Estimates, from a fitted model

# ML-estimated band gap [eV]; ML-estimated formation energy [eV/atom]; ML-estimated low-frequency dielectric constant
Bi1.33Sb0.67Te3: 0.15 -0.15 157
palladium titanium oxide Pd0.6Ti0.4O2: 1.4 -1.52 23.1
Mn2GeS0.12O3.88 (Pnma, no. 62): 3.7 -2.03 10.0
ZnAlBO4: 6.2 -2.80 8.3
MnO0.6S0.4: 2.9 -1.61 18.6
Sn0.8Ge0.2Se: 0.9 -0.41 33.0
AgGa2SbTe2: 0.74 -0.28 13.4
SbSeCl: 2.0 -0.56 48.7
Zn2Si0.99Ge0.01H2O5: 5.5 -2.01 6.4
In3Ba4HSe8: 2.0 -1.44 13.6
KGdW2S8: 2.0 -1.04 10.8
SiPHO4: 8.0 -2.35 4.71
iron molybdenum chromium sulfide FeMo1.98Cr0.02S4: 0.38 -0.73 22.3
BaCsB9O15: 5.8 -2.76 5.8
In0.1Ga0.9As0.05P0.95: 2.2 -0.49 11.5
CsPbBr2.48Cl0.52: 2.5 -1.47 24.5
gallium copper selenide Ga1.99Cu0.02Se2.98: 2.1 -0.83 10.6
rubidium zinc telluride Rb2Zn3Te4: 2.6 -0.83 10.2
P213 YbPSe: 0.9 -1.45 17.3
calcium magnesium niobium nitride Ca4.95Mg0.05NbN5: 2.2 -1.22 16.0
RuBaTeO6: 1.2 -1.77 12.2
ZnCo2O3.85S0.15: 2.5 -1.55 9.8
Ag0.26Cu1.74S4SnZn: 1.5 -0.58 10.6
V4As2O13: 1.5 -2.11 12.9